Surrogate-model predictions

Crystal; System; Method; Result
CdTe; Ar_int^0, zinc-blende; estimated r2SCAN; rate-limiting migration barrier 0.72 eV
AlAs; Ge on interstitial sites [+2], zinc-blende; ML-HSE06; migration energy 1.38 eV